Estimated by a model fitted to DFT

Crystal  Space group  System  Method  Binding energy associated with Mg_Hf(-2) + Mn_Hf(-3) → Mg_Hf–Mn_Hf(-5) [eV]
polar orthorhombic HfO2  Pca21  Mn in place of one Hf atom beside Mg in place of one Hf atom  ML-HSE06  -0.81